# Output of a DFT surrogate for known or invented materials

At the ML model of a dielectric-dependent hybrid + SOC level, the PbTiO3/LaScO3 interface, coherently strained to (001)-oriented PbTiO3 (remark: this method failed a lab check) shows a conduction band step from PbTiO3 to LaScO3 of 2.8 eV.
According to an ML model of a dielectric-dependent hybrid + SOC, the BiScO3/BaxSr1−xHfO3 (x = 0.5) interface, coherently strained to (001)-oriented KTa0.75Nb0.25O3 (remark: this method failed a lab check) has a conduction band step from BiScO3 to Ba0.5Sr0.5HfO3 of 1.2 eV.
At the ML model of a dielectric-dependent hybrid + SOC level, La0.5Bi0.5Al0.75Sc0.25O3/KTa0.5Sb0.5O3 on Ba0.5Sr0.5TiO3(001) (remark: this method failed a lab check) shows a conduction band step from La0.5Bi0.5Al0.75Sc0.25O3 to KTa0.5Sb0.5O3 of 0.2 eV.
According to an ML model of a dielectric-dependent hybrid + SOC, the PbTiO3/SrHfxTi1−xO3 (x = 0.75) interface, coherently strained to (001)-oriented LaAlO3 (remark: this method failed a lab check) has a conduction band step from PbTiO3 to SrHf0.75Ti0.25O3 of 1.1 eV.
At the ML model of a dielectric-dependent hybrid + SOC level, the NaTaO3/NaNbO3 interface, coherently strained to (001)-oriented Sr0.5Ca0.5HfO3 (remark: this method failed a lab check) shows a conduction band step from NaTaO3 to NaNbO3 of -0.7 eV.
At the ML model of a dielectric-dependent hybrid + SOC level, the β-(AlxIn1−x)2O3 (x = 0.75)/β-AlGaO3 interface, coherently strained to (010)-oriented β-Al0.5In0.25Ga1.25O3 (remark: this method failed a lab check) shows a conduction band step from β-Al1.5In0.5O3 to β-AlGaO3 of 0.2 eV.
According to an ML model of a dielectric-dependent hybrid + SOC, the NaTaO3/CaHfxTi1−xO3 (x = 0.25) interface, coherently strained to (001)-oriented SrTiO3 (remark: this method failed a lab check) has a conduction band step from NaTaO3 to CaHf0.25Ti0.75O3 of -0.1 eV.
At the ML model of a dielectric-dependent hybrid + SOC level, KNbO3/NaTaO3 on Ba0.5Pb0.5TiO3(001) (remark: this method failed a lab check) shows a conduction band step from KNbO3 to NaTaO3 of 1.0 eV.
According to an ML model of a dielectric-dependent hybrid + SOC, β-Al0.75In0.5Ga0.75O3/β-AlIn0.25Ga0.75O3 on β-Al0.25Ga1.75O3(010) (remark: this method failed a lab check) has a conduction band step from β-Al0.75In0.5Ga0.75O3 to β-AlIn0.25Ga0.75O3 of 0.7 eV.
At the ML model of a dielectric-dependent hybrid + SOC level, the β-Al0.5In0.25Ga1.25O3/β-AlGaO3 interface, coherently strained to (−201)-oriented β-Al0.5Ga1.5O3 (remark: this method failed a lab check) shows a conduction band step from β-Al0.5In0.25Ga1.25O3 to β-AlGaO3 of 0.6 eV.
According to an ML model of a dielectric-dependent hybrid + SOC, the LaScO3/BaZrxSn1−xO3 (x = 0.75) interface, coherently strained to (001)-oriented Sr0.5Pb0.5HfO3 (remark: this method failed a lab check) has a conduction band step from LaScO3 to BaZr0.75Sn0.25O3 of -0.8 eV.
At the ML model of a dielectric-dependent hybrid + SOC level, the KTaxSb1−xO3 (x = 0.5)/BaxSr1−xTiO3 (x = 0.5) interface, coherently strained to (001)-oriented BaSnO3 (remark: this method failed a lab check) shows a conduction band step from KTa0.5Sb0.5O3 to Ba0.5Sr0.5TiO3 of -0.7 eV.
According to an ML model of a dielectric-dependent hybrid + SOC, the SrxCa1−xSnO3 (x = 0.5)/PbSnO3 interface, coherently strained to (001)-oriented Sr0.5Pb0.5HfO3 (remark: this method failed a lab check) has a conduction band step from Sr0.5Ca0.5SnO3 to PbSnO3 of 0.0 eV.
According to an ML model of a dielectric-dependent hybrid + SOC, the LaScO3/SrHfxSn1−xO3 (x = 0.5) interface, coherently strained to (001)-oriented KTaO3 (remark: this method failed a lab check) has a conduction band step from LaScO3 to SrHf0.5Sn0.5O3 of 0.0 eV.
At the ML model of a dielectric-dependent hybrid + SOC level, the KSbxNb1−xO3 (x = 0.5)/Ba0.5Pb0.5Hf0.75Sn0.25O3 interface, coherently strained to (001)-oriented SrHf0.5Ti0.5O3 (remark: this method failed a lab check) shows a conduction band step from KSb0.5Nb0.5O3 to Ba0.5Pb0.5Hf0.75Sn0.25O3 of 0.7 eV.
At the ML model of a dielectric-dependent hybrid + SOC level, the KTaxSb1−xO3 (x = 0.75)/PbTiO3 interface, coherently strained to (001)-oriented NaTaO3 (remark: this method failed a lab check) shows a conduction band step from KTa0.75Sb0.25O3 to PbTiO3 of -0.3 eV.
At the ML model of a dielectric-dependent hybrid + SOC level, the KNbO3/BaHfxTi1−xO3 (x = 0.25) interface, coherently strained to (001)-oriented KTaO3 (remark: this method failed a lab check) shows a conduction band step from KNbO3 to BaHf0.25Ti0.75O3 of 0.5 eV.
According to an ML model of a dielectric-dependent hybrid + SOC, the NaTaxNb1−xO3 (x = 0.5)/La0.5Y0.5Al0.25Sc0.75O3 interface, coherently strained to (001)-oriented AgNbO3 (remark: this method failed a lab check) has a conduction band step from NaTa0.5Nb0.5O3 to La0.5Y0.5Al0.25Sc0.75O3 of 2.8 eV.
According to an ML model of a dielectric-dependent hybrid + SOC, NaSbO3/Ba0.5Ca0.5TiO3 on KNbO3(001) (remark: this method failed a lab check) has a conduction band step from NaSbO3 to Ba0.5Ca0.5TiO3 of 1.3 eV.
At the ML model of a dielectric-dependent hybrid + SOC level, the β-AlInxGa1−xO3 (x = 0.25)/β-AlInxGa1−xO3 (x = 0.5) interface, coherently strained to (001)-oriented β-Ga2O3 (remark: this method failed a lab check) shows a conduction band step from β-AlIn0.25Ga0.75O3 to β-AlIn0.5Ga0.5O3 of -0.4 eV.
According to an ML model of a dielectric-dependent hybrid + SOC, the β-Al1.5In0.25Ga0.25O3/β-AlxIn1−xGaO3 (x = 0.75) interface, coherently strained to (001)-oriented β-Al0.5Ga1.5O3 (remark: this method failed a lab check) has a conduction band step from β-Al1.5In0.25Ga0.25O3 to β-Al0.75In0.25GaO3 of -0.5 eV.
At the ML model of a dielectric-dependent hybrid + SOC level, the β-(InxGa1−x)2O3 (x = 0.125)/β-AlxIn1−xGaO3 (x = 0.5) interface, coherently strained to (−201)-oriented β-AlGaO3 (remark: this method failed a lab check) shows a conduction band step from β-In0.25Ga1.75O3 to β-Al0.5In0.5GaO3 of 0.1 eV.
At the ML model of a dielectric-dependent hybrid + SOC level, the β-Ga2O3/β-(AlxIn1−x)2O3 (x = 0.75) interface, coherently strained to (010)-oriented β-Al0.25In0.25Ga1.5O3 (remark: this method failed a lab check) shows a conduction band step from β-Ga2O3 to β-Al1.5In0.5O3 of 0.8 eV.
At the ML model of a dielectric-dependent hybrid + SOC level, β-AlGaO3/β-In0.25Ga1.75O3 on β-In0.25Ga1.75O3(010) (remark: this method failed a lab check) shows a conduction band step from β-AlGaO3 to β-In0.25Ga1.75O3 of -1.2 eV.
According to an ML model of a dielectric-dependent hybrid + SOC, β-Al0.25In0.5Ga1.25O3/β-Al1.5In0.25Ga0.25O3 on β-Al0.75Ga1.25O3(001) (remark: this method failed a lab check) has a conduction band step from β-Al0.25In0.5Ga1.25O3 to β-Al1.5In0.25Ga0.25O3 of 1.1 eV.
According to an ML model of a dielectric-dependent hybrid + SOC, SrHf0.25Ti0.75O3/La0.5Bi0.5InO3 on LaInO3(001) (remark: this method failed a lab check) has a conduction band step from SrHf0.25Ti0.75O3 to La0.5Bi0.5InO3 of 0.9 eV.
At the ML model of a dielectric-dependent hybrid + SOC level, the Ba0.5Pb0.5Sn0.5Ti0.5O3/NaSbO3 interface, coherently strained to (001)-oriented SrTiO3 (remark: this method failed a lab check) shows a conduction band step from Ba0.5Pb0.5Sn0.5Ti0.5O3 to NaSbO3 of -1.9 eV.
According to an ML model of a dielectric-dependent hybrid + SOC, the AgNbO3/AgTaxNb1−xO3 (x = 0.75) interface, coherently strained to (001)-oriented PrScO3 (remark: this method failed a lab check) has a conduction band step from AgNbO3 to AgTa0.75Nb0.25O3 of 0.5 eV.
According to an ML model of a dielectric-dependent hybrid + SOC, the β-Al1.5In0.25Ga0.25O3/β-Al1.25In0.5Ga0.25O3 interface, coherently strained to (001)-oriented β-Al0.75Ga1.25O3 (remark: this method failed a lab check) has a conduction band step from β-Al1.5In0.25Ga0.25O3 to β-Al1.25In0.5Ga0.25O3 of -0.5 eV.
According to an ML model of a dielectric-dependent hybrid + SOC, Ba0.5Sr0.5TiO3/NaTa0.5Sb0.5O3 on SrTiO3(001) (remark: this method failed a lab check) has a conduction band step from Ba0.5Sr0.5TiO3 to NaTa0.5Sb0.5O3 of 1.0 eV.
At the ML model of a dielectric-dependent hybrid + SOC level, the PbSnO3/BaGeO3 interface, coherently strained to (001)-oriented LaGa0.75Sc0.25O3 (remark: this method failed a lab check) shows a conduction band step from PbSnO3 to BaGeO3 of -1.9 eV.
At the ML model of a dielectric-dependent hybrid + SOC level, the SrZrxTi1−xO3 (x = 0.25)/AgNbO3 interface, coherently strained to (001)-oriented LaSc0.5Lu0.5O3 (remark: this method failed a lab check) shows a conduction band step from SrZr0.25Ti0.75O3 to AgNbO3 of -0.7 eV.